Machine-learning estimates, not calculations

Formula & Symmetry & Case & Functional & Result \\
\hline
rutile tin(IV) oxide & No. 136 & zirconium on the tin site paired with magnesium on the tin site & ML-estimated HSE06 & binding energy E$_b$ (neutral defects, > 0 is attractive) 0.56 eV \\
cubic Y2O3 & Ia-3 & interstitial Co next to interstitial N & surrogate HSE06 & binding energy E$_b$ (neutral defects, > 0 is attractive) 2.49 eV \\
zinc telluride & - & nitrogen at an interstitial site paired with antimony on the zinc site & estimated HSE06 & binding energy E$_b$ (Sb$_{Zn}^{-}$ + N$_{i}^{-}$ → (Sb$_{Zn}$-N$_{i}$)$^{2-}$, > 0 is attractive) -0.13 eV \\
gallium mononitride & - & zinc on the gallium site paired with manganese on the gallium site & ML-predicted HSE06 & binding energy E$_b$ (neutral defects, > 0 is attractive) 1.19 eV \\
alpha-quartz silicon(IV) oxide & - & potassium at an interstitial site paired with silver on the silicon site & estimated HSE06 & binding energy E$_b$ (Ag$_{Si}^{2-}$ + K$_{i}^{+}$ → (Ag$_{Si}$-K$_{i}$)$^{-}$, > 0 is attractive) 2.94 eV \\
hexagonal lanthanum sesquioxide & - & tin on the lanthanum site paired with chlorine on the oxygen site & surrogate HSE06 & binding energy E$_b$ (Cl$_{O}^{+}$ + Sn$_{La}^{-}$ → (Cl$_{O}$-Sn$_{La}$)$^{0}$, > 0 is attractive) 0.75 eV \\
β-carborundum & - & bismuth on the silicon site paired with bismuth on the carbon site & surrogate HSE06 & binding energy E$_b$ (Bi$_{C}^{0}$ + Bi$_{Si}^{+}$ + e⁻ → (Bi$_{C}$-Bi$_{Si}$)$^{0}$, > 0 is attractive) 0.13 eV \\
boron nitride & No. 216 & zinc on the boron site paired with sulfur on the nitrogen site & estimated HSE06 & binding energy E$_b$ (S$_{N}^{+}$ + Zn$_{B}^{0}$ → (S$_{N}$-Zn$_{B}$)$^{+}$, > 0 is attractive) 0.27 eV \\
gallium monoarsenide & - & gallium vacancy paired with an arsenic-on-gallium antisite defect & estimated HSE06 & binding energy E$_b$ (As$_{Ga}^{+}$ + V$_{Ga}^{3-}$ → (As$_{Ga}$-V$_{Ga}$)$^{2-}$, > 0 is attractive) 0.97 eV \\
wurtzite AlN & P63mc & Cl on N's site next to Mg on Al's site & estimated HSE06 & binding energy E$_b$ (E$_F$ at the CBM, > 0 is attractive) 0.54 eV \\
monoclinic hafnium(IV) oxide & - & lutetium on the hafnium site paired with boron on the hafnium site & ML-HSE06 & binding energy E$_b$ (B$_{Hf}^{+}$ + Lu$_{Hf}^{-}$ → (B$_{Hf}$-Lu$_{Hf}$)$^{0}$, > 0 is attractive) 1.26 eV \\
monoclinic gallium sesquioxide & - & germanium on the gallium site paired with boron on the gallium site & ML-HSE06 & binding energy E$_b$ (neutral defects, > 0 is attractive) 0.08 eV \\
hafnium zirconate & No. 7 & magnesium on the hafnium site paired with cadmium on the hafnium site, atomically ordered alloy & ML-HSE06 & binding energy E$_b$ (Cd$_{Hf}^{2-}$ + Mg$_{Hf}^{2-}$ → (Cd$_{Hf}$-Mg$_{Hf}$)$^{4-}$, > 0 is attractive) -0.49 eV \\
C & Fd-3m & interstitial C next to interstitial Cl & ML-predicted HSE06 & binding energy E$_b$ (E$_F$ at midgap, > 0 is attractive) 4.2 eV \\
monoclinic zirconium(IV) oxide & - & potassium at an interstitial site paired with potassium on the zirconium site & ML-predicted HSE06 & binding energy E$_b$ (K$_{Zr}^{-}$ + K$_{i}^{+}$ → (K$_{Zr}$-K$_{i}$)$^{0}$, > 0 is attractive) 0.74 eV \\
indium gallium zinc oxide & No. 10 & arsenic on the zinc site paired with aluminum on the indium site, atomically ordered alloy & surrogate HSE06 & binding energy E$_b$ (E$_F$ at midgap, > 0 is attractive) 0.08 eV \\
rutile titanium(IV) oxide & No. 136 & chromium at an interstitial site paired with lanthanum on the titanium site & surrogate HSE06 & binding energy E$_b$ (La$_{Ti}^{-}$ + Cr$_{i}^{0}$ → (La$_{Ti}$-Cr$_{i}$)$^{-}$, > 0 is attractive) 0.2 eV \\
α-aluminum(III) oxide & - & zinc on the aluminum site paired with lithium on the aluminum site & ML-estimated HSE06 & binding energy E$_b$ (neutral defects, > 0 is attractive) 0.54 eV \\
zircon-type ZrSiO$_4$ & - & zirconium vacancy paired with tin on the zirconium site & ML-estimated HSE06 & binding energy E$_b$ (Sn$_{Zr}^{0}$ + V$_{Zr}^{2-}$ → (Sn$_{Zr}$-V$_{Zr}$)$^{2-}$, > 0 is attractive) 0.07 eV \\
2H-moly disulfide & No. 194 & silicon on the molybdenum site paired with lanthanum on the molybdenum site & ML-estimated HSE06 & binding energy E$_b$ (La$_{Mo}^{-}$ + Si$_{Mo}^{0}$ → (La$_{Mo}$-Si$_{Mo}$)$^{-}$, > 0 is attractive) 0.91 eV \\
elemental silicon & - & substitutional platinum impurity paired with a substitutional silver impurity & ML-HSE06 & binding energy E$_b$ (Ag$_{Si}^{-}$ + Pt$_{Si}^{0}$ → (Ag$_{Si}$-Pt$_{Si}$)$^{-}$, > 0 is attractive) 1.72 eV \\
indium monophosphide & - & copper at an interstitial site paired with carbon on the phosphorus site & surrogate HSE06 & binding energy E$_b$ (C$_{P}^{-}$ + Cu$_{i}^{+}$ → (C$_{P}$-Cu$_{i}$)$^{0}$, > 0 is attractive) 0.58 eV \\
cuprite (red copper oxide) & - & lithium at an interstitial site paired with rhenium on the copper site & ML-HSE06 & binding energy E$_b$ (E$_F$ at midgap, > 0 is attractive) -0.35 eV \\
beta-trisilicon tetranitride & - & scandium on the silicon site paired with boron on the silicon site & estimated HSE06 & binding energy E$_b$ (B$_{Si}^{0}$ + Sc$_{Si}^{0}$ → (B$_{Si}$-Sc$_{Si}$)$^{0}$, > 0 is attractive) 1.04 eV \\